# Machine-learning estimates for known or invented materials

ML-r²SCAN predicts that Zr3TiPd2 (space group P4mm, tetragonal) has an estimated band gap of 0.00 eV. ML-r²SCAN gives Ca4SiNi4BiSb6Pd4 (space group Pma2, orthorhombic) an estimated band gap of 0.00 eV.